Estimates, from a fitted model

One useful number: Sr$_2$Cu has an ML-estimated melting point T_m of 850 K. One useful number: BaZn$_2$ has an ML-estimated melting point T_m of 1047 K. One useful number: Rb2FeGeSe4 has an ML-estimated melting point T_m of 1177 K. One useful number: Rb$_3$LuI$_6$ (Fm$\bar{3}$m, cubic) has an ML-estimated melting point T_m of 934 K. One useful number: Cu$_5$GaGe has an ML-estimated melting point T_m of 921 K.